To the reader: each result here is what a machine-learned model estimates the named functional would give, not a calculation or measurement. Some random noise has been added.

For a layer of Ir(111) on a substrate of Sr-ended SrHfO3(010) (orthorhombic perovskite structure) with P impurities at 1.0e15 cm⁻² sandwiched between them (remark: this method failed a lab check: a work of adhesion's change between two substrates), surrogate r2SCAN+rVV10 gives the separation energy per unit area (after relaxation, impurity kept on the side that minimizes the energy) as 0.9 J/m2.
What does surrogate r2SCAN give for the segregation energy (best interface site versus semiconductor bulk, negative values favour pile-up) of substitutional Zn on the Si site in the interfacial region of Er/Si(001) (remark: an idealized interface)? -2.0 eV.
Using surrogate HSE06, we find that the neutral-state binding energy for the Cl interstitial with Zr on the Be sublattice as its nearest neighbour in wurtzite BeO is about 5.6 eV.
The surrogate HSE06 value of the binding energy (energy released when two neutral defects form a neutral pair) for the Cr_i defect and the Ti_i defect side by side in silicon is 0.98 eV.
As for substitutional S on the O site directly beside the Co-on-Ga substitution in InGaZnO4, the neutral-state binding energy with surrogate HSE06 comes out at 0.88 eV.
Based on surrogate r2SCAN, the interface segregation energy (referenced to the dopant inside the semiconductor, negative if the best interface site attracts it) for one S atom in an interstitial position located at the Si(001)/HfRh boundary (remark: an idealized interface) is estimated at about -2.77 eV.
For the As-on-Si substitution at the buried interface of Be5Au-covered Si(110) (remark: an idealized interface), the interface segregation energy (lowest-energy interface site minus semiconductor bulk site) at the surrogate r2SCAN level of theory is -0.5 eV.
We consider the complex formed when a single N interstitial joins a dopant-vacancy complex of composition Al4V in Ge, for which the surrogate HSE06 trap binding energy (last interstitial only, all species neutral, positive if trapped) is about 6.5 eV.
The value we adopt for the surrogate HSE06 binding energy (cost of moving the two defects far apart, all species neutral) of an interstitial Pt atom next to the Sn-on-Y substitution in Y2O3 (Ia-3) is about 2.1 eV.
